Machine-learning estimates, not calculations

According to ML-predicted r2SCAN+rVV10, NbSi2(0001)/SiO2(101) (P41212) (remark: this method failed a lab check: work of separation) has a work of separation W_sep of 2.2 J/m2.